ML estimates for materials that may not exist (not simulated directly):

Q: What does ML-r²SCAN+rVV10 give for Zn4GeSeN2O2 [Cc, no. 9]?
A: The cohesive energy is 3.73 eV/atom.

Q: What does ML-DFT-r2SCAN give for ZnRuSc2N [P4/mmm, no. 123]?
A: The cohesive energy is 5.01 eV/atom.

Task: estimate the ML-DFT-r2SCAN result for Ca3In5SnGe3Pd [Cmcm, no. 63].
Answer: cohesive energy 3.31 eV/atom

Q: What does ML-DFT-r2SCAN give for Rh2Nb2Ti6TaCa [P4mm, no. 99]?
A: The cohesive energy is 5.43 eV/atom.

Q: What does ML-DFT-r2SCAN give for Y3CuIr4La2 [P-4m2, no. 115]?
A: The cohesive energy is 6.00 eV/atom.

Task: estimate the ML-DFT-r2SCAN result for La4Ge5Si2 [P2/m, no. 10].
Answer: cohesive energy 4.82 eV/atom

Q: What does ML-DFT-r2SCAN give for AlV8Zr2Hf [P3m1, no. 156]?
A: The cohesive energy is 4.96 eV/atom.

Q: What does ML-DFT-r2SCAN give for Ga2LiKH8 [R-3m, no. 166]?
A: The cohesive energy is 2.45 eV/atom.